Machine-learning estimates for possibly hypothetical materials (not calculations):

| Compound | Symmetry | Method | Remark | Result |
|---|---|---|---|---|
| a-Zr₀.₉Ge₀.₁O₂/MoSe₂ monolayer insulator-semiconductor interface | - | ML-r²SCAN with hybrid band edges | a learned potential made the glass; this method failed a lab check | ΔEc (Zr₀.₉Ge₀.₁O₂ relative to MoSe₂) 1.41 eV |
| Al₉Pt₄Y₁₁ | Cmmm | ML-r²SCAN | - | E_f -0.79 eV/atom |
| Ga₃Co₇ | C2/m | ML-r²SCAN | - | shear modulus 82 GPa |
| Pm-3m Ni3Ge(100) on Pnma SrV2O6(001) | - | ML-r²SCAN+rVV10 with HSE06 band edges | this method failed a lab check | electron barrier height 0.65 eV |